Estimated by a model fitted to DFT

crystal, symmetry, system, theory, remark, result
bixbyite In2O3, -, Ge_In-S_O complex, ML-predicted HSE06, -, binding energy of the complex formed via Ge_In(+1) + S_O(+6) → Ge_In–S_O(+7) -1.13 eV
BN, F-43m, 1NN complex of Hf substituting for B with the H interstitial, estimated HSE06, shallow levels aren't counted, +2/0 thermodynamic level (from VBM) 2.8 eV
La2O3, P-3m1, "As migration by the vacancy mechanism, hexagonal, on O's site, paired with a vacancy of O, charge -1", ML-predicted r2SCAN, -, migration barrier 2.81 eV
cubic Y2O3, Ia-3, nearest-neighbour configuration of K on the Y sublattice and a single C atom replacing Y, ML-estimated HSE06, shallow levels aren't counted, location of ε(0/-1) above the valence band edge 1.41 eV
β-Ga2O3, -, complex of molybdenum replacing a gallium atom and a sodium interstitial, estimated HSE06, -, defect-pair binding energy for Mo_Ga(+3) + Na_i(+1) → Mo_Ga–Na_i(+4) -1.04 eV
diamond, -, P in place of one C atom next to interstitial H, ML-estimated HSE06, -, energy released by the reaction P_C(+1) + H_i(0) → P_C–H_i(+1) -0.22 eV
orthorhombic Si2N2O, -, As_N-C_i complex, estimated HSE06, -, binding energy (positive if they attract) (As_N(0) + C_i(+1) → As_N–C_i(+1)) 0.84 eV
zinc-blende SiGe, F-43m, "single P atom replacing Si and the Al-on-Ge substitution on neighbouring sites, an ordered alloy", ML-estimated HSE06, -, binding energy (positive if they attract) (between neutral defects) 1.78 eV